Estimates for ideal, clean interfaces

With surrogate r²SCAN+rVV10, we obtain for Fm-3m Ag(111) on I-42d CuGaSe2(101) (remark: this method failed a lab check: work of separation) a work of separation per unit area of 1.03 J m-2.

Calculations on TiTc (110) grown on CdGeAs₂ (101) with surrogate r²SCAN+rVV10 (remark: this method failed a lab check: work of separation) yield a work of separation per unit area of 2.62 J m-2.

Calculations on PtO₂ (010) grown on ZnSiAs₂ (110) with surrogate r²SCAN+rVV10 yield a work of separation per unit area of 2.12 J m-2.

Calculations on WC (112̄0) grown on MgO (100) with surrogate r²SCAN+rVV10 (remark: this method failed a lab check: work of separation) yield a work of separation per unit area of 1.53 J m-2.

With surrogate r²SCAN+rVV10, we obtain for Ga(010) on MoB(110) (α-MoB structure) (remark: this method has passed no lab check, and failed one on pairs that react) an interface separation energy of 2.52 J m-2.

With surrogate r²SCAN+rVV10, we obtain for CuInS₂ (101) grown on RbLaO₂ (0001) a work of separation per unit area of 0.34 J m-2.

With surrogate r²SCAN+rVV10, we obtain for VH₂ (110) grown on CuInS₂ (101) (remark: this method failed a lab check: work of separation) a work of separation per unit area of 1.3 J m-2.

Calculations on CuAl (112̄) grown on InTe (100) with surrogate r²SCAN+rVV10 yield a work of separation per unit area of 1.1 J m-2.

Calculations on BiFeO₃ (112̄0) grown on rhombohedral LaAlO₃ (101̄4) with surrogate r²SCAN+rVV10 yield a work of separation per unit area of 3.27 J m-2.

With surrogate r²SCAN+rVV10, we obtain for I4/mmm In(110) on Pnma Ni2Si(101) a work of separation per unit area of 2.31 J m-2.

With surrogate r²SCAN+rVV10, we obtain for P63/mmc Nb4AlC3(0001) on Pm-3m TaIr3(100) a work of separation per unit area of 6.23 J m-2.

With surrogate r²SCAN+rVV10, we obtain for Fm-3m TiN(100) on Fm-3m LaN(100) (remark: this method failed a lab check: work of separation) a work of separation per unit area of 1.18 J m-2.

Calculations on NiB (010) grown on TiRe (110) with surrogate r²SCAN+rVV10 yield a work of separation per unit area of 5.33 J m-2.

With surrogate r²SCAN+rVV10, we obtain for Ta (111) grown on CaO (100) (remark: this method failed a lab check: work of separation) a work of separation per unit area of 1.47 J m-2.

Calculations on In (001) grown on Pd₃S (111) with surrogate r²SCAN+rVV10 yield a work of separation per unit area of 2.86 J m-2.

Calculations on Pm-3m TmMg(100) on P42/ncm AuI(001) with surrogate r²SCAN+rVV10 (remark: this method failed a lab check: work of separation) yield a work of separation per unit area of 2.19 J m-2.

Calculations on HfGe₂ (021) grown on Hf₃AlN (001) with surrogate r²SCAN+rVV10 yield a work of separation per unit area of 2.72 J m-2.

With surrogate r²SCAN+rVV10, we obtain for ZrC (100) grown on Si₂N₂O (110) (remark: this method failed a lab check: work of separation) a work of separation per unit area of 1.72 J m-2.

Calculations on YRh₂ (111) grown on TiIr₃ (111) with surrogate r²SCAN+rVV10 yield a work of separation per unit area of 4.13 J m-2.

With surrogate r²SCAN+rVV10, we obtain for CoSn₂ (100) grown on K (111) a work of separation per unit area of 1.23 J m-2.

Calculations on SrZnO₂ (100) grown on PtF₄ (110) with surrogate r²SCAN+rVV10 yield a work of separation per unit area of 1.57 J m-2.

Calculations on Ag₂O₃ (010) grown on K₃AuO (110) with surrogate r²SCAN+rVV10 yield a work of separation per unit area of 1.47 J m-2.

Calculations on Ir (110) grown on Nb₅Te₄ (100) with surrogate r²SCAN+rVV10 yield a work of separation per unit area of 1.93 J m-2.

With surrogate r²SCAN+rVV10, we obtain for HfSi (001) grown on YZn (111) a work of separation per unit area of 2.59 J m-2.

With surrogate r²SCAN+rVV10, we obtain for W₅Si₃ (110) grown on LaNbO₄ (110) (remark: this method failed a lab check: work of separation) a work of separation per unit area of 1.45 J m-2.

With surrogate r²SCAN+rVV10, we obtain for TiAl (110) grown on RbHoSe₂ (101̄1) (remark: this method failed a lab check: work of separation) a work of separation per unit area of 0.86 J m-2.

Calculations on P63/mmc Cd(0001) on P-62m SrAs(10-10) with surrogate r²SCAN+rVV10 (remark: this method failed a lab check: work of separation) yield a work of separation per unit area of 1.01 J m-2.

Calculations on P6/mmm NbB2(10-11) on I41md TaAs(101) with surrogate r²SCAN+rVV10 yield a work of separation per unit area of 2.35 J m-2.

With surrogate r²SCAN+rVV10, we obtain for Mg (101̄0) grown on NbSb₂ (101̄) a work of separation per unit area of 1.19 J m-2.

Calculations on YIr₂ (111) grown on ScTaO₄ (010) with surrogate r²SCAN+rVV10 (remark: this method failed a lab check: work of separation) yield a work of separation per unit area of 1.84 J m-2.

Calculations on P-62m Pd2Si(0001) on Im-3m Nb(100) with surrogate r²SCAN+rVV10 yield a work of separation per unit area of 4.28 J m-2.

With surrogate r²SCAN+rVV10, we obtain for Pmmn Cu3Al(001) on Pnma Ru4Si3(001) a work of separation per unit area of 4.13 J m-2.